Estimates, from a fitted model

Columns: ML-estimated elastic constant c11 [GPa]; ML-estimated formation enthalpy [eV/atom]; ML-estimated Debye θ [K]
CrPd3 (space group I4/mmm, No. 139): 218 -0.10 312
K2NaBiBr6: 28.7 -1.43 144
zinc dinitrate: 46.9 -0.63 280
Fe0.14Mn0.86: 145 -0.05 420
V0.81Cr0.19: 248 -0.03 399
Ti0.53V0.47: 148 -0.02 274
Ca2YGa4FeO11: 202 -2.65 478
Ti12Sn: 175 -0.16 372
BaSm2IF7: 105 -3.98 243
PtSe: 154 -0.32 192
Fe0.8Si0.2: 236 -0.18 463
GaNi2Y: 172 -0.54 313
NPbV: 146 -0.49 219
LiCa2Al2F11: 123 -3.97 491
B3Ga4As7: 164 -0.20 420
K2PbF6: 40.4 -2.57 207